Machine-learning estimates, not calculations

We ran ML-HSE06 on the 1NN complex of the Zr_Zn substitutional defect with one Li atom in place of a host Zn atom in crystalline InGaZnO4, with Ga and Zn ordered in rows and found that its binding energy in the neutral charge state is 3.29 eV. When Ca on Hf's site next to a vacancy of O in HfZrO4 (Pc) (an ordered alloy) is calculated with ML-estimated HSE06 (remark: shallow levels aren't counted), the ε(0/-1) above the valence band maximum is 4.25 eV. When the +4 state of interstitial Ti in AlN (wurtzite) is calculated with surrogate r2SCAN, the migration enthalpy is 2 eV. We ran ML-estimated HSE06 on C on Hf's site next to Te on O's site in monoclinic HfO2 and found that its binding energy (positive if they attract) (Fermi level at the host's own trapped hole's level) is 2.47 eV. When a single Ga atom replacing S as a nearest neighbour of W occupying one Mo site in bulk 2H-MoS2 is calculated with ML-estimated HSE06 (remark: shallow levels aren't counted), the position of the +1/0 level above the VBM is 0.26 eV. When In on C's site next to Si on C's site in 4H-SiC (P63mc) is calculated with ML-HSE06, the binding energy (positive if they attract) (Fermi level at the conduction band's bottom) is -0.12 eV. When P on Ga's site next to Zr on Ga's site in beta-Ga2O3 (C2/m) is calculated with ML-predicted HSE06, the binding energy with the Fermi level at the host's own trapped hole's level is -0.52 eV. When an extra, interstitial Mn atom beside a Cu_i interstitial in rock-salt MgO is calculated with ML-estimated HSE06 (remark: shallow levels aren't counted), the 0/-1 thermodynamic level (from VBM) is 5.81 eV. We ran ML-predicted HSE06 on an extra Co atom between lattice sites paired with Ag on the Si sublattice at nearest-neighbour distance in silicon (remark: shallow levels aren't counted) and found that its +1/0 thermodynamic level below the CBM is 0.75 eV. When the C_O-Si_Ge pair in rutile GeO2 (P42/mnm) is calculated with ML-HSE06, the binding energy with pair and constituents neutral is 0.02 eV. We ran surrogate r2SCAN on interstitial Si atoms with charge +4 in zinc-blende BAs and found that its rate-limiting migration barrier is 2.28 eV. We ran ML-HSE06 on Li on Ga's site next to interstitial C in wurtzite GaN (remark: shallow levels aren't counted) and found that its thermodynamic charge transition level (-1/-2) from the valence band is 3.17 eV. When La on Zr's site next to interstitial Co in zircon, ZrSiO4 is calculated with estimated HSE06, the binding energy (positive if they attract) (La_Zr(-1) + Co_i(0) → La_Zr–Co_i(-1)) is 0.34 eV. We ran ML-estimated HSE06 on La on B's site next to Mg on B's site in c-BN and found that its binding energy for La_B(+1) + Mg_B(-1) → La_B–Mg_B(0) is 1.34 eV. When a Ca atom occupying a Si site next to a V_N vacancy in beta-Si3N4 is calculated with estimated HSE06 (remark: shallow levels aren't counted), the thermodynamic -1/-2 level above the valence band is 4.26 eV. When the nearest-neighbour pair of C on the O sublattice and the Fe interstitial in alpha-Al2O3 (R-3c) is calculated with ML-estimated HSE06 (remark: shallow levels aren't counted), the transition level for +4/+2 relative to the VBM is 1.92 eV.